Surrogate-model predictions

Compound	Symmetry	Case	Method	Result
monoclinic HfO2	P21/c	Te on the O sublattice directly beside Zr occupying one Hf site	ML-predicted HSE06	binding energy (positive if they attract) (Te_O(+6) + Zr_Hf(0) → Te_O–Zr_Hf(+6)) 0.06 eV
2H-WS2	-	nearest-neighbor pair of Li at a W site and K at a W site	ML-predicted HSE06	neutral binding energy 2.84 eV
wurtzite GaN	-	La on the Ga sublattice and a single Ge atom replacing Ga side by side	ML-predicted HSE06	binding energy of the +1 complex 0.11 eV
zincite (ZnO)	-	Ta_Zn-Zr_Zn complex	ML-HSE06	energy lowering upon pairing, Ta_Zn(+3) + Zr_Zn(+2) → Ta_Zn–Zr_Zn(+5) -2.22 eV